Estimates, from a fitted model

For each compound: ML-estimated band gap [eV]; ML-estimated atomic volume [Å³ per atom]; ML-estimated melting point T_m [K]
Cd3Mg4Sc6Se12Te4 | 1.7, 26, 1500
AlP0.3Sb0.7 | 1.7, 26, 1400
Sn2Sb2Te4.3Se0.7 | 0.49, 31, 820
Ag3Sb0.14As0.86S4 | 1.7, 22, 900
ZnSe0.75Te0.25 | 2.3, 24, 1700
BTeAs2 | 1.0, 20, 1100
Rb2SnI0.52Br5.48 | 2.3, 35, 770
Ag1.94Cu0.06GeTe3 | 0.23, 30, 790
Ge4H2Mg7O16 | 5.6, 10.2, 1700
Mg0.88Cu0.12O | 3.1, 9.4, 2300
Mg2.85Mn0.15O8P2 | 6.2, 11.9, 1600
La1.6Y0.4ZrS5 | 1.8, 22, 1900
La2MnTiO6 | 1.8, 12.7, 2100
In2Bi(PO4)3 | 3.8, 13.1, 1500
Bi3Co3Cu2La4S17 | 0.9, 22, 1300
Cu2KLaS3 | 2.2, 22, 1300